1. V₂WO₈ [Cmm2], Vac_O center, at the defect's most favorable μ limit: ML-r2SCAN+rVV10 with HSE06 band edges (remark: further charges may be stable) formation energy with Fermi level in mid gap -1.23 eV
2. LiCd₂Mg₂ScS₆ [P2₁], P_S center: an ML model of the study of a defect (r2SCAN+rVV10, against HSE06's band edges, with one trapped carrier's self-interaction removed) (remark: further charges may be stable) defect's formation energy in mid-gap, under the growth that favours it 1.47 eV